Every entry in this file is a machine-learned estimate of what the listed functional would return, not a calculated or measured result. Some random noise has been added.

Property: relaxed work of separation; system: a film of Sn(100) on Mo5Si3(101) (W5Si3 structure) with a sheet density of 5.8e14 O atoms per cm² at the interface (remark: this method has passed no lab check, and failed one on pairs that react); ML-estimated r2SCAN+rVV10 value: about 1.41 J/m2.
For the relaxed film-substrate work of separation for the Cr(110)/ZrO2(111) (baddeleyite structure) interface after the addition of Mg at a dose of 1.2e15 cm^-2 (remark: this method failed a lab check: a work of adhesion's change between two substrates), the ML-estimated r2SCAN+rVV10 value is about 1.1 J/m2.
The table lists the ML-estimated r2SCAN+rVV10 work of separation after relaxation for Pt(111) in contact with A-type sesquioxide-type La2O3(0001) across an interface containing 0.38 ML of Cl (remark: this method failed a lab check: a work of adhesion's change between two substrates) as 0.72 J/m2.
With the ML-estimated r2SCAN+rVV10 functional, the relaxed interfacial work of separation for the CoAl(110)/LiAlO2(100) (γ-LiAlO2 structure) interface with 4.2 N atoms per square nanometre (remark: this method failed a lab check: a work of adhesion's change between two substrates) works out to 0.8 J/m2.
Question: For Sr-ended SrZrO3(101) (orthorhombic perovskite structure) covered first with 8.9 atoms/nm² of S and then with Mo(110) (remark: not checked against measurements), what is the work of adhesion (energy per area to part the interface into relaxed surfaces, leaving the impurity where the energy is lower) in ML-estimated r2SCAN? Answer: about 0.6 J/m².
Within the ML-estimated r2SCAN approximation, the relaxed work of separation (cost per unit area of detaching the film, with the impurity on the more favourable face) for Pt(111) bonded to PtCoO2(01-12) (delafossite structure) with Mg at a dose of 5.8e14 cm^-2 in between (remark: not checked against measurements) takes the value about 1.7 J/m².
The short answer is that the ML-estimated r2SCAN+rVV10 work of adhesion (energy per area to part the interface into relaxed surfaces, leaving the impurity where the energy is lower) for an interface holding N at 3.2 atoms per nm² between Bi(0001) and Ti-ended TiB2(0001) (aluminium diboride structure) (remark: this method has passed no lab check, and failed one on pairs that react) is 1.5 J/m².
For a film of In(101) on rock salt-type VC(001) with 2.3 atoms of C per square nanometre at the interface (remark: not checked against measurements), we find the ML-estimated r2SCAN relaxed film-substrate work of separation to be about 0.6 J/m².
The ML-estimated r2SCAN+rVV10 result for the relaxed adhesion energy (work per area to split the interface, minimized over which surface keeps the impurity) of the Re(0001)/tugarinovite-type MoO2(010) boundary decorated with a sheet density of 6.2e14 S atoms per cm² (remark: this method has passed no lab check, and failed one on pairs that react) is about 0.39 J/m².
The ML-estimated r2SCAN+rVV10 result for the impurity-modified work of separation of an interface holding O at 0.42 monolayer coverage between Ru(0001) and lithium niobate-type LiTaO3(10-10) (remark: this method failed a lab check: a work of adhesion's change between two substrates) is 0.9 J/m2.
We consider the Sn(100)/MoSi-ended Mo3Si(001) (A15 structure) interface after the addition of 9.5 atoms of H per square nanometre (remark: not checked against measurements), for which the ML-estimated r2SCAN work of separation is 0.55 J/m2.
According to ML-estimated r2SCAN+rVV10, the work of separation after relaxation for an interface holding Cr at a coverage of 0.29 ML between Pt(111) and O-ended delafossite-type PtCoO2(0001) (remark: this method has passed no lab check, and failed one on pairs that react) equals 2.4 J/m².
For Al(111) in contact with rock salt-type HfC(110) across an interface containing Cl impurities at 4.4e14 cm⁻² (remark: this method has passed no lab check, and failed one on pairs that react), the ML-estimated r2SCAN+rVV10 work of separation (relaxed, with the impurity staying on whichever surface gives the lower energy) is about 2.4 J/m².
For an overlayer of Ru(0001) on rutile-type SnO2(110) with S at 6.2 atoms per nm² at the buried interface (remark: this method failed a lab check: a work of adhesion's change between two substrates), ML-estimated r2SCAN+rVV10 gives the relaxed work of separation as 0.54 J/m².
If you need the work of separation for the Ru(0001)/In2O3(0001) (corundum structure) boundary decorated with 11.5 atoms/nm² of C (remark: this method failed a lab check: a work of adhesion's change between two substrates), ML-estimated r2SCAN+rVV10 gives about 2.3 J/m2.
The ML-estimated r2SCAN number for the separation energy per unit area (after relaxation, impurity kept on the side that minimizes the energy) of the TiN(001)-on-La-ended X1 oxyorthosilicate-type La2SiO5(010) interface carrying 5.7 atoms/nm² of F (remark: not checked against measurements) is about 1.92 J/m2.
Q: What is the ML-estimated r2SCAN+rVV10 relaxed film-substrate work of separation for a layer of Cu(111) on a substrate of corundum-type Al2O3(0001) with H impurities at 8.9e14 cm⁻² sandwiched between them (remark: this method failed a lab check: a work of adhesion's change between two substrates)? A: 0.81 J/m².
Property: relaxed separation energy per unit area; system: the interface between Fe(110) and bixbyite-type Sc2O3(110) containing Mn at an areal density of 7.3 nm^-2 (remark: not checked against measurements); ML-estimated r2SCAN value: about 2.4 J/m².
